At the ML-DFT (r2SCAN) level, H and C on each other's sites in C2H9GaN2 (Cc) (charge: 0) shows an energy to exchange two nearby atoms of 0.74 eV.

At the ML-DFT (r2SCAN) level, neodymium(III) phosphate (NdPO$_4$) (P1) shows a bulk modulus of 115 GPa.

At the ML-DFT (r2SCAN) level, the (001) surface plane of Sm$_3$P$_{13}$H$_{15}$N$_3$O$_{36}$ (P$\bar{1}$) (from the bulk band edges) (remark: 4f levels left out) shows an ionization potential of 7.73 eV.

According to an ML model of the study of adsorption in HSE06 (starting from r²SCAN's structures), the (131) surface plane of Sr$_4$S$_4$Se (C2/m) has an adsorption energy of OH by HSE06 of 0.97 eV.

At the ML-HSE06 on a learned potential's paths level, $\mathrm{V_{O}}$ migration in plumbous oxide (PbO) (P4/nmm) (ion charge: -2, path: the easiest) shows a migration barrier of 0.45 eV.

According to an ML model of the study of a defect (r²SCAN, against HSE06's band edges), a substitutional magnesium impurity at the vanadium site ($\mathrm{Mg_{V}}$) in BaV$_8$O$_{21}$ (P$\bar{1}$) (remark: further charges may be stable) has a defect's formation energy in mid-gap, under the growth that favours it of 3.69 eV.

At the ML-DFT (r2SCAN) level, La$_6$N$_3$Se$_4$Br (Pnma) shows a hole mass of 2.35 m_e.

At the ML-r²SCAN+rVV10 level, glassy Ga$_{47}$Si$_{33}$Ge$_{20}$ (remark: a learned potential made the glass) shows a formation energy of 0.13 eV/atom.

According to ML-r²SCAN+U, Gd$_{15}$MgTi$_{15}$SiO$_{48}$ (P1) has a mean electron effective mass of 9.7 electron masses.

According to ML-r²SCAN with HSE06 band edges, interstitial H in SiP2O7 (P63/m) (in the growth that favours it most) (remark: further charges may be stable) has a formation energy with Fermi level in mid gap of 1.98 eV.

At the ML-r²SCAN+rVV10 level, Fd-3m Fe3O4(100) on I-42d AgAlS2(103) (remark: this method failed a lab check) shows a work of separation of 1.50 J/m².

According to ML-r²SCAN+rVV10, the (001) surface plane of N$_2$SeW$_2$O$_2$ (C2/c) has a surface energy of 0.25 J/m².

At the ML-hybrid DFT (HSE06) level, K$_4$Ag$_2$Se$_3$O$_9$ (P$\bar{3}$) shows an electronic permittivity of 2.92.

According to ML-r²SCAN+rVV10, the (001) surface of Th3PaC4 (P4/mmm) has a work function of 2.42 eV.

According to ML-r²SCAN with HSE06 band edges, a substitutional lanthanum impurity at the barium site ($\mathrm{La_{Ba}}$) in ordered Ba$_{1.5}$Ca$_{0.5}$Si (Ibam) (in the growth environment that most promotes this defect) (remark: further charges may be stable) has a formation energy with Fermi level in mid gap of -0.11 eV.

At the ML-r²SCAN+rVV10 level, bilayer CuCl(OH) (remark: this method failed a lab check) shows a work of separation of 0.449 J/m².

According to ML-DFT (r2SCAN), Ti3Ga3Cu8Sb2Rh4 (P-6m2) has a shear modulus of 51 GPa.

According to ML-DFT (r2SCAN), the neutral platinum vacancy ($\mathrm{V_{Pt}}$) in TaRuIrPt (Pmmm) (Pt-rich) has a formation energy of 3.52 eV.

At the ML-DFT (r2SCAN) level, the (111) surface plane of Ag$_2$CdSnSeS$_3$ (Cm) shows a surface energy of 0.42 J/m².

At the ML-DFT (r2SCAN) level, PbTh$_3$O$_8$ (I$\bar{4}$3m) (temperature: 300) shows a mean lattice thermal conductivity with one isotope of each element at 300 K by the Boltzmann equation in r2SCAN of 4.7 W/(m K).

At the ML-r²SCAN+D3 level, amorphous Bi24Sb15Ga9Se39Te13 (remark: a learned potential made the glass) shows a formation energy of -0.30 eV/atom.

According to ML-r²SCAN+rVV10, Cmcm TiSi2(021) on P4/mmm TiAlN2(001) [rock salt (100)] (remark: this method failed a lab check) has a work of separation of 2.14 J/m².

According to ML-r²SCAN+rVV10, the (100) surface plane of KBa$_2$PaS$_5$ (Immm) (from the bulk band edges) has an ionization potential of 4.80 eV.

According to ML-hybrid DFT (HSE06), glassy TeO$_2$-La$_2$O$_3$-MgO (molar ratio 62.5:13.6:23.9) (remark: a learned potential made the glass) has a predicted gap with tail states of 3.93 eV.